Approximate values from a learned model for real and hypothetical materials:

## (-211) Au24Sc4La5Ca15 surface (P-1)
ML-r2SCAN results
surface energy: 0.78 J m⁻²